Machine-learning estimates, not calculations

hexagonal LaCu2(10-10) covered by orthorhombic Pt3Ge2(001) / ML-r2SCAN+rVV10 / work of separation (WoS): 2.69 J/m^2
cubic magnesium sulfide (100) covered by cubic lanthanum(100) / ML-r2SCAN+rVV10 (remark: this method failed a lab check: work of separation) / work of separation (WoS): 1.17 J/m^2
cubic barium selenide (100) covered by hexagonal Ta4AlC3(0001) / ML-r2SCAN+rVV10 (remark: this method failed a lab check: work of separation) / work of separation (WoS): 1.22 J/m^2
R-3m UO2F2(0001) on Fd-3m C(111) / ML-r2SCAN+rVV10 / work of separation (WoS): 1.09 J/m^2